Estimates for ideal, clean interfaces

Pnnm FeP2(010) on R-3m NaN3(01-12)
functional: estimated r2SCAN+rVV10
work of separation: 0.27 J/m²

film of D03 Fe3Si(100) on oP10-CrB4(101)
functional: estimated r2SCAN+rVV10
work of separation: 4.86 J/m²

Fm-3m Mg2Si(110) on Fd-3m MgRh2O4(110)
functional: estimated r2SCAN+rVV10
work of separation: 3.71 J/m²

film of cubic ScAs(100) on orthorhombic MgGeN2(100)
functional: estimated r2SCAN+rVV10
remark: this method failed a lab check: work of separation
work of separation: 1.38 J/m²

Pm-3m Sr3SnO(110) on Fm-3m Ni(110)
functional: estimated r2SCAN+rVV10
work of separation: 1.93 J/m²

film of cubic LaSn3(110) on zinc-blende AgI(110)
functional: estimated r2SCAN+rVV10
remark: this method failed a lab check: work of separation
work of separation: 1 J/m²

film of orthorhombic SrSn(010) on tetragonal Ni2B(211)
functional: estimated r2SCAN+rVV10
work of separation: 1.82 J/m²

Fm-3m Co2FeAl(110) on Fm-3m Au(100)
functional: estimated r2SCAN+rVV10
work of separation: 3.37 J/m²

film of orthorhombic Pt3Ge2(001) on orthorhombic ZrPtGe(100)
functional: estimated r2SCAN+rVV10
work of separation: 3.49 J/m²

film of tetragonal Zr5Te4(110) on orthorhombic CaAg(111)
functional: estimated r2SCAN+rVV10
work of separation: 1.03 J/m²

film of cubic HfRu(110) on cubic LaRh2(110)
functional: estimated r2SCAN+rVV10
work of separation: 3.76 J/m²

film of orthorhombic YGe(111) on cubic K2PtCl6(110)
functional: estimated r2SCAN+rVV10
remark: this method failed a lab check: work of separation
work of separation: 1.42 J/m²

film of NaCl-type ErAs(100) on cubic AlP(100)
functional: estimated r2SCAN+rVV10
remark: this method failed a lab check: work of separation
work of separation: 1.34 J/m²

film of trigonal Pr2O3(0001) on SiO2(101) [P4_12_12]
functional: estimated r2SCAN+rVV10
work of separation: 2.28 J/m²

film of α-ZnAl2S4(111) on cubic SrF2(111)
functional: estimated r2SCAN+rVV10
work of separation: 0.86 J/m²

film of D8m V5Si3(100) on cubic LaSb(100)
functional: estimated r2SCAN+rVV10
work of separation: 2.52 J/m²

P21/m NbSe3(001) on F-43m CdSe(110)
functional: estimated r2SCAN+rVV10
remark: this method failed a lab check: work of separation
work of separation: 0.33 J/m²

film of tetragonal TaRu(101) on cubic CoSi2(110)
functional: estimated r2SCAN+rVV10
work of separation: 4.63 J/m²

film of CsCl-type YbPd(111) on cubic NbO(100)
functional: estimated r2SCAN+rVV10
work of separation: 3.1 J/m²

film of tetragonal BaWO4(112) on monoclinic Bi2O3(10-1)
functional: estimated r2SCAN+rVV10
work of separation: 0.45 J/m²

film of orthorhombic ZrSi(010) on cubic ZrMo2(100)
functional: estimated r2SCAN+rVV10
work of separation: 4.23 J/m²

film of α-W(110) on B2 PrCd(100)
functional: estimated r2SCAN+rVV10
work of separation: 3.16 J/m²

Pnma HfSi(001) on Pca21 ZrO2(110)
functional: estimated r2SCAN+rVV10
remark: this method failed a lab check: work of separation
work of separation: 1.8 J/m²

film of cubic Laves phase NdMg2(100) on orthorhombic PtGeSe(100)
functional: estimated r2SCAN+rVV10
remark: this method failed a lab check: work of separation
work of separation: 2.56 J/m²

film of face-centered cubic Pd(110) on face-centered cubic Ag(111)
functional: estimated r2SCAN+rVV10
work of separation: 2.71 J/m²

film of hexagonal Ta3AlC2(0001) on cubic Cu3TaSe4(110)
functional: estimated r2SCAN+rVV10
remark: this method failed a lab check: work of separation
work of separation: 1.72 J/m²

film of CaCu5-type ThIr5(0001) on rhombohedral Al2O3(0001)
functional: estimated r2SCAN+rVV10
remark: this method failed a lab check: work of separation
work of separation: 2.11 J/m²

film of tetragonal Ta4N5(001) on tetragonal Nb4N5(001)
functional: estimated r2SCAN+rVV10
work of separation: 2.86 J/m²

film of cubic ScAl3(110) on cubic MgPd(100)
functional: estimated r2SCAN+rVV10
work of separation: 3.55 J/m²

P213 PdGa(100) on P41212 Ti5Si4(101)
functional: estimated r2SCAN+rVV10
work of separation: 2.75 J/m²

film of cubic VH2(110) on cubic CsAu(110)
functional: estimated r2SCAN+rVV10
remark: this method failed a lab check: work of separation
work of separation: 0.92 J/m²

film of monoclinic Ni3Sn4(20-1) on trigonal HfTe2(0001)
functional: estimated r2SCAN+rVV10
work of separation: 0.62 J/m²